{"compound": "F32Hg7K16Pb", "space_group": "P4/mmm, tetragonal", "method": "ML-r²SCAN0", "predicted electronic band gap [eV]": 4.63}
{"compound": "YFe5B2", "space_group": "Immm", "system": "(001) surface", "method": "ML-PBEsol", "specific surface energy [J m⁻²]": 2.61}
{"compound": "a-Fe0.41Co0.38B0.21", "method": "ML-r2SCAN", "remark": "a learned potential made the glass", "ΔE_f [eV per atom]": 0.01}
{"compound": "amorphous Si70B22P8 oxide", "method": "ML-r²SCAN with HSE06's shift", "remark": "a learned potential made the glass; this method failed a lab check", "predicted optical gap E_opt from Tauc extrapolation [eV]": 8.12}